Calculated results with some random noise added

## monoclinic ZrO2 in P21/c, Sr on Zr's site next to Ti on Zr's site
approximate DFT-HSE06 results
pairing energy for Sr$_\text{Zr}$ (q = -2) + Ti$_\text{Zr}$ (q = 0) -> (Sr$_\text{Zr}$–Ti$_\text{Zr}$) (q = -2) (energy cost of separating the pair): 0.75 eV

## bixbyite scandium oxide, Si-Zr pair (Si$_\text{Sc}$–Zr$_\text{Sc}$)
approximate DFT-HSE06 results
pairing energy for Fermi level in the middle of the gap (energy cost of separating the pair): 0.02 eV

## CaF$_{2}$ (calcium fluoride) in Fm$\bar{3}$m, no. 225, vacancy-H pair (V$_\text{Ca}$–H$_\text{i}$)
approximate DFT-HSE06 results
pairing energy for V$_\text{Ca}$ (q = -2) + H$_\text{i}$ (q = +1) -> (V$_\text{Ca}$–H$_\text{i}$) (q = -1) (energy cost of separating the pair): 1.48 eV

## bixbyite indium oxide in Ia$\bar{3}$, no. 206, Al-H pair (Al$_\text{In}$–H$_\text{i}$)
approximate DFT-HSE06 results
pairing energy for neutral defects (energy cost of separating the pair): 0.6 eV